Crystal; Symmetry; System; Method; Remark; Result
Pt2SnS6; P2/m; (001) surface; ML-r2SCAN; -; surface energy σ 0.08 J/m2
CaLuRh2C2; P-4m2; (110) surface; ML-r2SCAN; -; work function 3.45 eV
NiTe2/WSe2 monolayer contact; -; -; ML-r2SCAN+rVV10; -; unrelaxed work of adhesion 0.30 J/m2
Sc2Pd4GaGe; P4/mmm, no. 123; -; ML-r2SCAN; -; K_0 143 GPa
CdVSiO5; P-1; at 300 K; ML-r2SCAN+U; -; isotopically pure κ_ph 4.0 W/(m·K)
BL MgBr2O6; -; -; ML-r2SCAN+rVV10; this method failed a lab check; separation work 0.470 J/m2
TaPd3Se(11-20); R-3c, no. 167; -; ML-r2SCAN; -; work function 4.76 eV
a-Hf0.51Zr0.3Ga0.19O1.9; -; -; ML-r2SCAN+rVV10; a learned potential made the glass; volumetric mass density 7.57 g/cc